Compound; Space group; Case; Method; Remark; Result
hexagonal TmCuO₂; No. 194; Mg_Tm center; an ML model of the study of a defect (r²SCAN, against HSE06's band edges, with one trapped carrier's self-interaction removed); further charges may be stable; defect's formation energy in mid-gap, under the growth that favours it -0.16 eV
tetragonal SrFeO₂; No. 123; Pt_Fe center, growth conditions giving the lowest defect formation energy; ML-r²SCAN with HSE06 band edges; further charges may be stable; formation energy with Fermi level in mid gap 1.23 eV
monoclinic Ra₂Zr₃S₈; No. 12; V_Ra center, growth conditions giving the lowest defect formation energy; ML-r²SCAN with HSE06 band edges; further charges may be stable; formation energy with Fermi level in mid gap 1.55 eV
trigonal ScAgGe₂S₆; No. 143; As_S center; an ML model of the study of a defect (r²SCAN+rVV10, against HSE06's band edges); further charges may be stable; defect's formation energy in mid-gap, under the growth that favours it 1.33 eV
BaSnS2; P21/c; P on S's site, in the growth that favours it most; ML-r²SCAN+rVV10 with HSE06 band edges; further charges may be stable; formation energy with Fermi level in mid gap 0.83 eV
orthorhombic NaGaTe₂; No. 33; Naᵢ center, growth conditions giving the lowest defect formation energy; ML-r²SCAN+rVV10 with HSE06 band edges; further charges may be stable; formation energy with Fermi level in mid gap 0.66 eV
orthorhombic Sr₃MgO₄; No. 65; Y_Sr center, growth conditions giving the lowest defect formation energy; ML-r²SCAN with HSE06 band edges; further charges may be stable; formation energy with Fermi level in mid gap -1.50 eV
orthorhombic Na₂AgNbO₄; No. 70; Nb_Ag center, growth conditions giving the lowest defect formation energy; ML-r²SCAN+rVV10 with HSE06 band edges; further charges may be stable; formation energy with Fermi level in mid gap 4.81 eV
tetragonal tin(IV) hydride (SnH₄); No. 139; Pt_Sn center, growth conditions giving the lowest defect formation energy; ML-r²SCAN+rVV10 with HSE06 band edges; further charges may be stable; formation energy with Fermi level in mid gap 2.63 eV
ullmannite-type BiIrSe; -; As_Se center, growth conditions giving the lowest defect formation energy; ML-r²SCAN with HSE06 band edges; further charges may be stable; formation energy with Fermi level in mid gap 0.57 eV
tetragonal SrAc₂H₄S₂; No. 139; V_H center, growth conditions giving the lowest defect formation energy; ML-r²SCAN+rVV10 with HSE06 band edges; further charges may be stable; formation energy with Fermi level in mid gap -0.41 eV
orthorhombic Sr₃WN₄; No. 31; V_Sr center, growth conditions giving the lowest defect formation energy; ML-r²SCAN with HSE06 band edges; further charges may be stable; formation energy with Fermi level in mid gap 3.26 eV